double perovskite La₂CoTiO₆; ML-r2SCAN+U; minimum lattice thermal conductivity: 1.36 W/(m K)
Al₅Zn₈Ga₂Pt₂Au₄ [Cmmm, No. 65]; ML-r2SCAN (remark: probably metallic, and in good metals electrons carry most of the heat); minimum lattice thermal conductivity: 0.674 W/(m K)
Hf2ZrRh3 [P4/mmm]; ML-r2SCAN (remark: probably metallic, and in good metals electrons carry most of the heat); minimum lattice thermal conductivity: 0.646 W/(m K)
SrBeSiO₄ [Cm, No. 8]; ML-r2SCAN; minimum lattice thermal conductivity: 1.48 W/(m K)
Y₄SnTe₃ [I4/mmm, No. 139]; ML-r2SCAN+rVV10 (remark: probably metallic, and in good metals electrons carry most of the heat); minimum lattice thermal conductivity: 0.539 W/(m K)
Ni₂CrV₃(AsO₄)₆ [P1, No. 1]; ML-r2SCAN+U; minimum lattice thermal conductivity: 1.49 W/(m K)
RbCsO [Pnma, No. 62]; ML-r2SCAN+rVV10; minimum lattice thermal conductivity: 0.334 W/(m K)
La₄AcN₅ [I4, No. 79]; ML-r2SCAN; minimum lattice thermal conductivity: 0.773 W/(m K)
AgNbO₃ [Fd3̄m, No. 227]; ML-r2SCAN; minimum lattice thermal conductivity: 1.33 W/(m K)
Y₃Rh₂Cu₂Si₄ [Immm, No. 71]; ML-r2SCAN (remark: probably metallic, and in good metals electrons carry most of the heat); minimum lattice thermal conductivity: 1.11 W/(m K)
SrRhIrGe2 [P4/nmm]; ML-r2SCAN (remark: probably metallic, and in good metals electrons carry most of the heat); minimum lattice thermal conductivity: 0.703 W/(m K)
BaPtZnSn₂ [P4/nmm, No. 129]; ML-r2SCAN (remark: probably metallic, and in good metals electrons carry most of the heat); minimum lattice thermal conductivity: 0.472 W/(m K)
Y₅Ba₆ [C2/m, No. 12]; ML-r2SCAN+rVV10 (remark: probably metallic, and in good metals electrons carry most of the heat); minimum lattice thermal conductivity: 0.249 W/(m K)
Si₂NiAs₂ [P6₃/mmc, No. 194]; ML-r2SCAN (remark: probably metallic, and in good metals electrons carry most of the heat); minimum lattice thermal conductivity: 0.784 W/(m K)
V₄FeCu₅ [P4/mmm, No. 123]; ML-r2SCAN (remark: probably metallic, and in good metals electrons carry most of the heat); minimum lattice thermal conductivity: 1.21 W/(m K)
Sr6Co10Sn3Pd9Rh2 [R-3m]; ML-r2SCAN (remark: probably metallic, and in good metals electrons carry most of the heat); minimum lattice thermal conductivity: 0.661 W/(m K)
Y₂Ga₂NiRuO₉ [R3m, No. 160]; ML-r2SCAN; minimum lattice thermal conductivity: 1.53 W/(m K)
TlInGeTe4 [I-4]; ML-r2SCAN+rVV10; minimum lattice thermal conductivity: 0.254 W/(m K)
VAuTe₆ [C2/m, No. 12]; ML-r2SCAN+rVV10 (remark: probably metallic, and in good metals electrons carry most of the heat); minimum lattice thermal conductivity: 0.352 W/(m K)
Fe₂₈CoRu₄Rh₇ [Cm, No. 8]; ML-r2SCAN (remark: probably metallic, and in good metals electrons carry most of the heat); minimum lattice thermal conductivity: 1.24 W/(m K)
KBP₄O₁₂ [C2/m, No. 12]; ML-r2SCAN; minimum lattice thermal conductivity: 1.07 W/(m K)
ZrCu₂Ag₆WO₁₄ [Cm, No. 8]; ML-r2SCAN (remark: probably metallic, and in good metals electrons carry most of the heat); minimum lattice thermal conductivity: 0.90 W/(m K)
HfTi₄Mn₃Ga₂ [R3̄m, No. 166]; ML-r2SCAN (remark: probably metallic, and in good metals electrons carry most of the heat); minimum lattice thermal conductivity: 0.92 W/(m K)
YMn2Al9 [P6/mmm]; ML-r2SCAN (remark: probably metallic, and in good metals electrons carry most of the heat); minimum lattice thermal conductivity: 1.23 W/(m K)
BaYPd₂ [Pmn2₁, No. 31]; ML-r2SCAN (remark: probably metallic, and in good metals electrons carry most of the heat); minimum lattice thermal conductivity: 0.421 W/(m K)
Li2BiSe3 [P-1]; ML-r2SCAN; minimum lattice thermal conductivity: 0.414 W/(m K)
Ru₇ZrO₁₆ [Immm, No. 71]; ML-r2SCAN (remark: probably metallic, and in good metals electrons carry most of the heat); minimum lattice thermal conductivity: 1.74 W/(m K)
BaCa2LaCo [P4/mmm]; ML-r2SCAN (remark: probably metallic, and in good metals electrons carry most of the heat); minimum lattice thermal conductivity: 0.375 W/(m K)
YPd2Ni9 [R-3m]; ML-r2SCAN (remark: probably metallic, and in good metals electrons carry most of the heat); minimum lattice thermal conductivity: 1.18 W/(m K)
Ba₆PtZn₅ [P2/m, No. 10]; ML-r2SCAN (remark: probably metallic, and in good metals electrons carry most of the heat); minimum lattice thermal conductivity: 0.296 W/(m K)
La₇MgNi₂ [P4/mbm, No. 127]; ML-r2SCAN (remark: probably metallic, and in good metals electrons carry most of the heat); minimum lattice thermal conductivity: 0.337 W/(m K)
MgAuO₃ [P1̄, No. 2]; ML-r2SCAN+U; minimum lattice thermal conductivity: 1.12 W/(m K)